Estimated by a model fitted to DFT

With ML-estimated r2SCAN+rVV10, we obtain for HfRu(110) (Pm-3m) covered by Zr2Ni(211) (I4/mcm) a work of separation of 4.2 J/m². Calculations on Ag(111) (Fm-3m) covered by MoO2(010) (P2_1/c) with ML-estimated r2SCAN+rVV10 yield a work of separation of 0.8 J/m². With ML-estimated r2SCAN+rVV10, we obtain for Yb(110) (Fm-3m) covered by Na(110) (Im-3m) a work of separation of 0.7 J/m². With ML-estimated r2SCAN+rVV10, we obtain for SrTiO3(100) (Pm-3m) covered by Ar(100) (Fm-3m) a work of separation of 0.2 J/m². Calculations on Pbam Bi2Al4O9(010) on F-43m AlP(110) with ML-estimated r2SCAN+rVV10 yield a work of separation of 0.8 J/m². With ML-estimated r2SCAN+rVV10, we obtain for GaF3(01-12) (R-3c) covered by HfSi2(021) (Cmcm) (remark: this method failed a lab check: work of separation) a work of separation of 0.6 J/m². With ML-estimated r2SCAN+rVV10, we obtain for RuSe2(100) (Pa-3) covered by CsF(100) (Fm-3m) a work of separation of 0.3 J/m². With ML-estimated r2SCAN+rVV10, we obtain for Ba3V2O8(01-12) (R-3m) covered by SiGe(110) (F-43m) a work of separation of 0.9 J/m². Calculations on P6/mmm HfB2(0001) on P6/mmm NbAu2(10-11) with ML-estimated r2SCAN+rVV10 yield a work of separation of 4.6 J/m². With ML-estimated r2SCAN+rVV10, we obtain for Lu2WO6(001) (P2/c) covered by TaN(10-11) (P-62m) (remark: this method failed a lab check: work of separation) a work of separation of 2.5 J/m². Calculations on CdCN2(11-20) (R-3m) covered by YCu5(10-10) (P6/mmm) with ML-estimated r2SCAN+rVV10 (remark: this method failed a lab check: work of separation) yield a work of separation of 1.8 J/m². Calculations on P213 CoSi(110) on Pm-3m YMg(110) with ML-estimated r2SCAN+rVV10 yield a work of separation of 2.9 J/m². With ML-estimated r2SCAN+rVV10, we obtain for BAs(111)A (F-43m) covered by Fe(111) (Im-3m) (remark: this method failed a lab check: work of separation) a work of separation of 3.8 J/m². With ML-estimated r2SCAN+rVV10, we obtain for ZrGe2(010) (Cmcm) covered by Ag(100) (Fm-3m) a work of separation of 2.3 J/m². Calculations on ZnTe(110) (F-43m) covered by YNiSb(100) (F-43m) with ML-estimated r2SCAN+rVV10 yield a work of separation of 0.9 J/m². With ML-estimated r2SCAN+rVV10, we obtain for Rh2P(110) (Fm-3m) covered by CoSi(110) (P2_13) a work of separation of 3 J/m². With ML-estimated r2SCAN+rVV10, we obtain for Ni2Ge(101) (Pnma) covered by LiZn(111) (Fd-3m) a work of separation of 2 J/m². Calculations on Pt2Ge(10-11) (P-62m) covered by NbSb2(001) (C2/m) with ML-estimated r2SCAN+rVV10 yield a work of separation of 3.1 J/m². With ML-estimated r2SCAN+rVV10, we obtain for Cmcm ScSi(010) on F-43m YNiBi(110) (remark: this method failed a lab check: work of separation) a work of separation of 1.9 J/m². With ML-estimated r2SCAN+rVV10, we obtain for AgCl(110) (Fm-3m) covered by LaTaO4(001) (P2_1/c) a work of separation of 1 J/m². Calculations on W(100) (Im-3m) covered by NbB(111) (Cmcm) with ML-estimated r2SCAN+rVV10 yield a work of separation of 5.8 J/m². Calculations on Cmc21 MoP2(111) on P6/mmm LaGa2(10-11) with ML-estimated r2SCAN+rVV10 yield a work of separation of 2.2 J/m². With ML-estimated r2SCAN+rVV10, we obtain for KLaTe2(01-12) (R-3m) covered by V6Si5(110) (Ibam) (remark: this method failed a lab check: work of separation) a work of separation of 1.3 J/m². With ML-estimated r2SCAN+rVV10, we obtain for ZrTe3(001) (P2_1/m) covered by Y3Ge4(001) (Cmcm) a work of separation of 1.1 J/m².